These calculated values have been blurred a little, so none is exact.

If approximate r²SCAN (VASP, relaxed) is used for B substituting for Si on the film side of the a-Ti0.33(Si,Ge)0.67/Si0.5Ge0.5 contact (site 2, coordinated to 2 Ti, 3 Ge and 1 Si, sample 3), the resulting ΔΦBn is about 0.08 eV.
For In for Si in plane 1 (site 1, with 1 Ti and 4 Si as neighbours) at a contact of amorphous Ti0.50Si0.50 on Si, sample 10, we find the approximate r²SCAN (VASP, relaxed, k points: 4, spin orbit: False) ΔΦBn to be 0.23 eV.
The approximate r²SCAN (VASP, unrelaxed, spin orbit: False) prediction for the ΔΦBn of sample 1 of silicon contacted by amorphous Co0.50Si0.50 with the Si atom at site 2 of plane 1 (adjacent to 3 Co and 4 Si) replaced by Sn is about -0.2 eV.
According to approximate r²SCAN (VASP, unrelaxed), the ΔΦBn for the Se-for-Ge substitution at plane 5, site 8 (1 Ge + 3 Si coordination) in wide sample 3 of the a-Ti0.50(Si,Ge)0.50-on-Si0.5Ge0.5 contact equals about -0.62 eV.
Q: What is the approximate r²SCAN (VASP, relaxed, spin orbit: False) ΔΦBn for In for Si in plane 5 (site 1, with 4 Si as neighbours) at a contact of amorphous Mo0.33Si0.67 on Si, sample 4? A: about 0.56 eV.
Property: ΔΦBn; system: Si0.5Ge0.5 contacted by amorphous Ti0.33(Si,Ge)0.67 (sample 1) with Se in place of Ge at site 3 of plane 2 (neighboring atoms: 1 Ge, 3 Si); approximate r²SCAN (VASP, relaxed) value: -0.7 eV.
Based on approximate HSE06 + SOC, the ΔΦBn for S_Si at the a-Ti0.33(Si,Ge)0.67/Si0.5Ge0.5 contact (sample 4, plane 4, site 2, neighbours: 3 Ge, 1 Si) is estimated at -0.5 eV.
